| formula | space group | theory | density ρ [g/cm^3] |
|---|---|---|---|
| B4CN3 | P63/mmc | ML-r²SCAN | 2.46 |
| AgB2NbO6 | P21/c | ML-r²SCAN | 4.61 |
| SnCrFe2 | Fm-3m, #225 | ML-GGA-PBEsol | 9.4 |
| Au2Pd6MgY9 | P-1, #2 | ML-r²SCAN | 7.53 |
| Nb3Sc6Zr6Sm3N14 | P2/m, #10 | ML-r²SCAN | 6.65 |
| Ta2Hf4RbN9 | P-1, #2 | ML-r²SCAN | 8.15 |
| PbRh5Sb | P4/mmm, #123 | ML-r²SCAN | 12.0 |
| Y2MgZn3Ga4 | P-4m2 | ML-r²SCAN | 6.03 |
| Y16Cr16In3Ga | I-4 | ML-r²SCAN | 5.38 |
| AgFeLaP2 | P42/mmc, #131 | ML-r²SCAN | 6.39 |
| Ir2Ti6P9 | Fmmm, #69 | ML-r²SCAN | 5.91 |
| GaSn3Pd4Sr2 | P-4m2, #115 | ML-r²SCAN | 7.55 |
| InZn5Ca2 | Cmcm, #63 | ML-r²SCAN | 5.29 |
| Zn2SSe | I-42d | ML-r2SCAN+rVV10 | 4.78 |
| In2TeS5 | Cm, #8 | ML-r2SCAN+rVV10 | 4.31 |
| O2B3 | P21/c, #14 | ML-r²SCAN | 2.25 |